crystal  functional  remark  result
amorphous SiTaAlON (23.7 at.% Si, 8.6 at.% Ta, 2.1 at.% Al, 53.2 at.% O and 12.5 at.% N)  ML-HSE06  a learned potential made the glass  estimated gap with tail states 3.67 eV
amorphous S-Si-Sb-As-Se (15 at.% Si, 14 at.% Sb, 10 at.% As and 8 at.% Se, balance S)  ML-HSE06  a learned potential made the glass  estimated gap without tail states 2.76 eV
amorphous Te-Ga-Ge (18 at.% Ga and 8 at.% Ge, balance Te)  ML-HSE06  a learned potential made the glass  estimated gap without tail states 1.29 eV
amorphous silicon lanthanum scandium tantalum oxide (La/(Si+La+Sc+Ta) = 0.27, Sc/(Si+La+Sc+Ta) = 0.24, Ta/(Si+La+Sc+Ta) = 0.1)  ML-r²SCAN  a learned potential made the glass  estimated gap with tail states 4.30 eV
amorphous As29Si11Sb5Se55  ML-r²SCAN+D3  a learned potential made the glass  estimated gap without tail states 1.83 eV
amorphous S84Sr16 oxide  ML-HSE06  a learned potential made the glass  estimated gap with tail states 5.39 eV
amorphous silicon magnesium aluminum tantalum oxide (Mg/(Si+Mg+Al+Ta) = 0.4, Al/(Si+Mg+Al+Ta) = 0.07, Ta/(Si+Mg+Al+Ta) = 0.04)  ML-HSE06  a learned potential made the glass  estimated gap with tail states 5.42 eV
amorphous Te-As-Ge (31 at.% As and 4 at.% Ge, balance Te)  ML-HSE06  a learned potential made the glass  estimated gap without tail states 1.30 eV
amorphous Si80Y20 oxynitride with 18% N  ML-r²SCAN  a learned potential made the glass  estimated gap with tail states 3.84 eV
amorphous Sb25Ge20S55  ML-r²SCAN+D3  a learned potential made the glass  estimated gap without tail states 1.75 eV
amorphous SiMgON (25 at.% Si, 14.1 at.% Mg, 54.9 at.% O and 6.1 at.% N)  ML-HSE06  a learned potential made the glass  estimated gap with tail states 4.73 eV
amorphous As54Y46 oxynitride with 38% N  ML-HSE06  a learned potential made the glass  estimated gap with tail states 3.58 eV
amorphous Si18Te77Se5  ML-HSE06  a learned potential made the glass  estimated gap without tail states 1.48 eV
amorphous Se-Si-Te-S (9 at.% Si, 9 at.% Te and 5 at.% S, balance Se)  ML-HSE06  a learned potential made the glass  estimated gap without tail states 2.10 eV
amorphous titanium silicon yttrium oxide (Si/(Ti+Si+Y) = 0.33, Y/(Ti+Si+Y) = 0.32)  ML-HSE06  a learned potential made the glass  estimated gap with tail states 4.54 eV
amorphous CaSiON (25.9 at.% Ca, 19.6 at.% Si, 33.2 at.% O and 21.2 at.% N)  ML-HSE06  a learned potential made the glass  estimated gap with tail states 3.69 eV
amorphous Te-Ga-Ge (10 at.% Ga and 5 at.% Ge, balance Te)  ML-HSE06  a learned potential made the glass  estimated gap without tail states 1.19 eV
amorphous silicon lanthanum titanium oxide (La/(Si+La+Ti) = 0.21, Ti/(Si+La+Ti) = 0.1)  ML-r²SCAN  a learned potential made the glass  estimated gap with tail states 3.58 eV
amorphous Se-Si (32 at.% Si, balance Se)  ML-r²SCAN+D3  a learned potential made the glass  estimated gap without tail states 2.40 eV
amorphous As53Ge18Ga29  ML-r²SCAN+D3  a learned potential made the glass  estimated gap without tail states 1.58 eV
amorphous silicon lanthanum tantalum titanium oxide (La/(Si+La+Ta+Ti) = 0.27, Ta/(Si+La+Ta+Ti) = 0.15, Ti/(Si+La+Ta+Ti) = 0.13)  ML-HSE06  a learned potential made the glass  estimated gap with tail states 4.85 eV
amorphous As-S-Se-Ga (30 at.% S, 18 at.% Se and 14 at.% Ga, balance As)  ML-HSE06  a learned potential made the glass  estimated gap without tail states 2.12 eV
amorphous Y47Si39Al14 oxide  ML-r²SCAN  a learned potential made the glass  estimated gap with tail states 4.58 eV
amorphous Sb-Ge (21 at.% Ge, balance Sb)  ML-r²SCAN+D3  a learned potential made the glass  estimated gap without tail states 1.04 eV
amorphous Si-Se-Ge-S (35 at.% Se, 13 at.% Ge and 13 at.% S, balance Si)  ML-r²SCAN+D3  a learned potential made the glass  estimated gap without tail states 1.79 eV
amorphous Ge-Se-Si-Te (30 at.% Se, 15 at.% Si and 14 at.% Te, balance Ge)  ML-HSE06  a learned potential made the glass  estimated gap without tail states 1.62 eV
amorphous As-Si-Sb (24 at.% Si and 23 at.% Sb, balance As)  ML-r²SCAN+D3  a learned potential made the glass  estimated gap without tail states 1.32 eV
amorphous Si66Sc34 oxynitride with 28% N  ML-r²SCAN  a learned potential made the glass  estimated gap with tail states 3.23 eV
amorphous GaAlON (36 at.% Ga, 6.3 at.% Al, 46.2 at.% O and 11.5 at.% N)  ML-HSE06  a learned potential made the glass  estimated gap with tail states 3.45 eV
amorphous Se-S-Ge-Sb (30 at.% S, 9 at.% Ge and 3 at.% Sb, balance Se)  ML-r²SCAN+D3  a learned potential made the glass  estimated gap without tail states 1.80 eV
amorphous TiSiMgON (24.8 at.% Ti, 6.7 at.% Si, 3.9 at.% Mg, 59.3 at.% O and 5.2 at.% N)  ML-r²SCAN  a learned potential made the glass  estimated gap with tail states 2.47 eV
amorphous S-As-Ge (20 at.% As and 13 at.% Ge, balance S)  ML-r²SCAN+D3  a learned potential made the glass  estimated gap without tail states 2.34 eV